Machine-learning estimates for real and hypothetical materials (not simulated directly).

Calculations on Rh9MoFe6V2Nb6 (P-3m1) with ML-r2SCAN yield a bandwidth of hyperbolic dispersion of 0.00 eV.